- IrMnSe2 (I4/mmm): ML-DFT (r2SCAN) heat of formation -0.34 eV/atom
- Ga2Cr (R-3m), (0001) slab: ML-DFT (r2SCAN) E_surf 1.08 J/m²
- SnPtCoSc (F-43m), neutral missing Sn atom, at the Sn-rich extreme: ML-DFT (r2SCAN) energy of formation 2.36 eV
- AlPt5Li2 (Pbam), (1 0 0) slab: ML-RPBE Ead of H using RPBE -0.59 eV
- Sc3MgO6 (P2/m): ML-DFT (r2SCAN) shear modulus G 67 GPa
- cubic indium phosphide (110)/orthorhombic magnesium heptaboride (010) interface: ML-r2SCAN+rVV10 with HSE06 band edges valence band offset Ev(InP) − Ev(MgB7) -0.14 eV
- 4H-SiC(0001) covered by NbCrN: ML-r2SCAN with HSE06 band edges (remark: this method failed a lab check) n-type Schottky barrier 1.33 eV
- junction between SrGe0.5Hf0.5O3 and K0.5Ag0.5Nb0.75Sb0.25O3, pseudomorphic on KTaO3(001): an ML model of a dielectric-dependent hybrid with spin–orbit coupling (remark: this method failed a lab check) conduction band offset Ec(K0.5Ag0.5Nb0.75Sb0.25O3) − Ec(SrHf0.5Ge0.5O3) -3.44 eV
- amorphous W34Cu29Hf26Si11 oxide: ML-r2SCAN with HSE06's shift (remark: a learned potential made the glass; this method failed a lab check) predicted Tauc band gap 4.08 eV
- cubic indium antimonide (110)/trigonal GST(0001) interface: ML-r2SCAN+rVV10 with HSE06 band edges valence band offset Ev(InSb) − Ev(Ge2Sb2Te5) 0.17 eV
- a-ZTO (Sn:Zn = 87:13): ML-r2SCAN+rVV10 (remark: a learned potential made the glass) elastic modulus (E) 126 GPa
- CrV6Si (Pm-3): ML-DFT (r2SCAN) predicted energy band gap 0.00 eV
- a-Te-Se-As (35 at.% Se and 19 at.% As, balance Te): ML-r2SCAN+D3 (remark: a learned potential made the glass) predicted bandgap without tail states 1.10 eV
- VAu (Cmce), (010) surface: ML-RPBE Ead of H using RPBE 0.26 eV
- film of cubic indium oxide (110) on cubic mercuric fluoride (110): ML-r2SCAN+rVV10 (remark: this method failed a lab check) work of separation W_sep 1.83 J/m²
- Al2TeO6 (Aea2), migration of the O vacancy, ion charge: -2, path: the easiest: ML-r2SCAN on a learned potential's paths migration barrier Em 1.36 eV
- BiInAg4 (F-43m): ML-DFT-LDA heat of formation 0.06 eV/atom
- ML tin diselenide supported on Ti2CCl2: ML-r2SCAN+rVV10 ideal work of separation (unrelaxed) 0.23 J/m²
- AlGa2N3 (Imm2), (1 0 0) slab, from the bulk band edges: ML-DFT (r2SCAN) VBM depth below vacuum 6.15 eV
- WNpBa2O6 (R3c): ML-r2SCAN+U predicted energy band gap 1.14 eV
- film of orthorhombic calcium titanate (010) on tetragonal magnesium germanium phosphide (100): ML-r2SCAN+rVV10 (remark: this method failed a lab check) work of separation W_sep 1.15 J/m²
- Bi(0001) on BeAl2O4(101) (olivine structure): ML-r2SCAN+rVV10 (remark: this method failed a lab check) work of separation W_sep 0.38 J/m²
- PdSi on diamond(110): ML-DFT (r2SCAN) interface energy 3.92 J/m²
- amorphous magnesium silicon oxide (Mg0.54Si0.46O1.46): ML-r2SCAN+rVV10 (remark: a learned potential made the glass) elastic modulus (E) 100 GPa